Estimates for ideal, clean interfaces

* TbHg(111) on ZrNi3(0001): estimated r²SCAN+rVV10 work of separation 3.17 J/m²
* Ce(111) on TiO2(100) (rutile structure): estimated r²SCAN+rVV10 (remark: this method failed a lab check: a work of adhesion's change between two substrates) work of separation 2.3 J/m²